Within ML-r2SCAN, SiSnRu4 (Cm, no. 8) is found to have a bulk modulus of 235 GPa.
Within ML-r2SCAN with HSE06's shift, a-S36As28Ge21Se15 (remark: a learned potential made the glass; this method failed a lab check) is found to have an estimated Tauc gap of 1.65 eV.
Within ML-r2SCAN+rVV10, La3ZnCl3 (Pm-3m, no. 221) is found to have a formation energy of -1.75 eV/atom.
a-SiO2/a-HfO2 (oxide layer: 75% Ti + 25% Zr) was studied in ML-r2SCAN (remark: a learned potential made the glass; this method failed a lab check; the HfO2 is largely crystalline), where its threshold shift equals -0.066 V.
MoRh on amorphous HfO2 was studied in ML-r2SCAN (remark: a learned potential made the glass; this method failed a lab check), where its effective work function equals 4.20 eV.
Within ML-r2SCAN, CaZnF4 (Cmc21, no. 36) is found to have an electronic permittivity of 2.23.
Within ML-r2SCAN, YRhIn (Pnma, no. 62) is found to have a plasma frequency of 3.63 eV.
Within ML-r2SCAN+U and HSE06, FeGeSbO6 (P-31c, no. 163) is found to have an electronic permittivity of 4.49.